amorphous Ga39Al33Ge28 oxide
functional: ML-r2SCAN+rVV10
remark: a learned potential made the glass
formation energy: -2.3 eV/atom

Cr(110) on MgTiO3(10−14) (ilmenite structure)
functional: ML-r2SCAN+rVV10 with HSE06 band edges
electron barrier: 0.8 eV

NiSb2O6 [No. 60], (100) slab, from the bulk band edges
functional: ML-r2SCAN+U
ionization energy: 7.8 eV

TiW (111) [bcc (111)]/NdB6 (111)
functional: ML-r2SCAN+rVV10
remark: this method failed a lab check
work of separation: 3.4 J/m²

Ge3MoN4 [No. 26], neutral N-site vacancy, N-rich regime
functional: ML-r2SCAN meta-GGA
formation energy: 1.9 eV

In0.0625Al0.9375As0.3125Sb0.6875/Al0.375Ga0.625Sb heterojunction (substrate: InP(001))
functional: ML-HSE06 + SOC
remark: this method failed a lab check
electron barrier from the first layer into the second: 0.1 eV

ML h-BN supported on Pd (110)
functional: ML-r2SCAN+rVV10
unrelaxed work of separation: 0.7 J/m²

Ir (001) bonded to Sc2Si2O7 (110) (thortveitite structure)
functional: ML-r2SCAN+rVV10 with HSE06 band edges
electron barrier: 2.5 eV

film of BaZrO3 (100) on Nd2O3 (0001), lattice match 2
functional: ML-r2SCAN+rVV10 with HSE06 band edges
remark: 4f levels left out
valence offset (film less substrate): -0.2 eV

In0.25Al0.75As/Si0.59375Ge0.40625 on Zn0.375Cd0.625Se(001)
functional: ML-HSE06 + SOC
remark: this method failed a lab check
hole barrier from the first layer into the second: -0.7 eV

CuAuSe [No. 15]
functional: ML-HSE06 with spin-orbit coupling where it matters, averaged at 300 K, over all directions
mean hole mass in HSE06: 0.5 mₑ

glassy Se43Sb36Zr21
functional: ML-r2SCAN with HSE06's shift
remark: a learned potential made the glass; this method failed a lab check
predicted Tauc gap: 1.1 eV

a-Fe65B24Ge11
functional: ML-r2SCAN meta-GGA
remark: a learned potential made the glass
formation energy: 0.0 eV/atom

EuSi2 on GaSb(110)
functional: ML-r2SCAN meta-GGA
interface energy: 0.0 J/m²

Ir11Ge8 [No. 62], (001) slab
functional: ML-RPBE
adsorption energy of S by RPBE: -1.1 eV

Pb5I2F8 [No. 160]
functional: ML-r2SCAN and r2SCAN+rVV10
static dielectric constant: 32

P-4m2 AlInP2(100) [zincblende (110)] on P4/nmm LuOF(100)
functional: ML-r2SCAN+rVV10
remark: this method failed a lab check
work of separation: 1.5 J/m²

CaW4Rh45Os6 [No. 187]
functional: ML-r2SCAN meta-GGA
shear modulus: 144 GPa

CuGa2S4 [P-42m]
functional: ML-HSE06 hybrid DFT
predicted band gap: 0.0 eV

Hf5Si3B [No. 193]
functional: ML-r2SCAN meta-GGA
phonon-limited resistivity at 300 K: 61 μΩ cm

RbTlNpI6 [No. 69]
functional: ML-r2SCAN+U
predicted band gap: 1.1 eV

glassy Sn0.6Te0.4
functional: ML-r2SCAN with HSE06's shift
remark: a learned potential made the glass; this method failed a lab check
predicted Tauc gap: 0.3 eV

Bi5Ir2O12 [C2/m]
functional: ML-r2SCAN, from the Fermi surface
mean plasma frequency: 1.3 eV

PdSc2Se [R-3m], (11-26) surface
functional: ML-r2SCAN+rVV10
surface energy: 1.1 J/m²